Approximate values from a learned model:

CuAl deposited on Si(111) by ML-r²SCAN with HSE06 band edges (remark: this method failed a lab check) -> Schottky barrier height for electrons 0.6 eV
Y5Si3 deposited on SiGe(001) by ML-r²SCAN with HSE06 band edges (remark: this method failed a lab check) -> Schottky barrier height for electrons 0.3 eV
Sc3RuC4 deposited on ZnO(000-1) by ML-r²SCAN with HSE06 band edges (remark: this method failed a lab check) -> Schottky barrier height for electrons -0.1 eV
Pt7Cu deposited on Si(001), with segregated Ga by ML-r²SCAN with HSE06 band edges (remark: this method failed a lab check) -> Schottky barrier height for electrons 0.7 eV
PtGe deposited on Ge(110) by ML-r²SCAN with HSE06 band edges (remark: this method failed a lab check) -> Schottky barrier height for electrons 0.7 eV
RuB2 deposited on AlGaN2(000-1) by ML-r²SCAN with HSE06 band edges (remark: this method failed a lab check) -> Schottky barrier height for electrons 1.2 eV
YNi deposited on AlP(110) by ML-r²SCAN with HSE06 band edges (remark: this method failed a lab check) -> Schottky barrier height for electrons 0.5 eV
Nb3Te on Ge(111) by ML-r²SCAN with HSE06 band edges (remark: this method failed a lab check) -> Schottky barrier height for electrons 0.6 eV
WIr deposited on H-terminated diamond(111) by ML-r²SCAN with HSE06 band edges (remark: this method failed a lab check) -> Schottky barrier height for electrons 4.7 eV
Zr deposited on Ge(110) by ML-r²SCAN with HSE06 band edges (remark: this method failed a lab check) -> Schottky barrier height for electrons 0.6 eV
Ti3Pt on H-terminated diamond(001) by ML-r²SCAN with HSE06 band edges (remark: this method failed a lab check) -> Schottky barrier height for electrons 4.5 eV
PtZn deposited on CdZnTe2(110) by ML-r²SCAN with HSE06 band edges (remark: this method failed a lab check) -> Schottky barrier height for electrons 0.6 eV
Ni3B deposited on 6H-SiC(0001) by ML-r²SCAN with HSE06 band edges (remark: this method failed a lab check) -> Schottky barrier height for electrons 1.2 eV
VAu2 deposited on InP(110) by ML-r²SCAN with HSE06 band edges (remark: this method failed a lab check) -> Schottky barrier height for electrons 0.4 eV
Mo2N deposited on H-terminated diamond(111) by ML-r²SCAN with HSE06 band edges (remark: this method failed a lab check) -> Schottky barrier height for electrons 4.7 eV
TaNi2 on GaP(001) by ML-r²SCAN with HSE06 band edges (remark: this method failed a lab check) -> Schottky barrier height for electrons 1.2 eV
Ti5Te4 deposited on Ge(001) by ML-r²SCAN with HSE06 band edges (remark: this method failed a lab check) -> Schottky barrier height for electrons 0.6 eV
Yb3Ge5 on H-terminated diamond(111) by ML-r²SCAN with HSE06 band edges (remark: this method failed a lab check) -> Schottky barrier height for electrons 4.0 eV
Ca3Au on 6H-SiC(0001) by ML-r²SCAN with HSE06 band edges (remark: this method failed a lab check) -> Schottky barrier height for electrons 1.0 eV
NbCo2Ga deposited on Si(001), with segregated Cl by ML-r²SCAN with HSE06 band edges (remark: this method failed a lab check) -> Schottky barrier height for electrons 0.5 eV
Pd5B2 deposited on AlGaSb2(110) by ML-r²SCAN with HSE06 band edges (remark: this method failed a lab check) -> Schottky barrier height for electrons 0.5 eV
VRh3 deposited on O-terminated diamond(110) by ML-r²SCAN with HSE06 band edges (remark: this method failed a lab check) -> Schottky barrier height for electrons 3.4 eV
Ti3Ir deposited on Ge(001) by ML-r²SCAN with HSE06 band edges (remark: this method failed a lab check) -> Schottky barrier height for electrons 0.4 eV
NbTe2 on Ge(110) by ML-r²SCAN with HSE06 band edges (remark: this method failed a lab check) -> Schottky barrier height for electrons 0.5 eV
Nb4N5 on diamond(001) by ML-r²SCAN with HSE06 band edges (remark: this method failed a lab check) -> Schottky barrier height for electrons 4.3 eV
AuGa2 on Si(001), with segregated H by ML-r²SCAN with HSE06 band edges (remark: this method failed a lab check) -> Schottky barrier height for electrons 0.6 eV
PtTe on BeTe(110) by ML-r²SCAN with HSE06 band edges (remark: this method failed a lab check) -> Schottky barrier height for electrons 2.1 eV
V5Si3 deposited on AlGaN2(0001) by ML-r²SCAN with HSE06 band edges (remark: this method failed a lab check) -> Schottky barrier height for electrons 1.4 eV
Cr3Ge deposited on CdZnTe2(001) by ML-r²SCAN with HSE06 band edges (remark: this method failed a lab check) -> Schottky barrier height for electrons 0.8 eV
Pd5B2 deposited on SiGe(110) by ML-r²SCAN with HSE06 band edges (remark: this method failed a lab check) -> Schottky barrier height for electrons 0.7 eV
La2Sb deposited on GaN(0001) by ML-r²SCAN with HSE06 band edges (remark: this method failed a lab check) -> Schottky barrier height for electrons 0.3 eV
Mo2N deposited on GaAs(001) by ML-r²SCAN with HSE06 band edges (remark: this method failed a lab check) -> Schottky barrier height for electrons 0.7 eV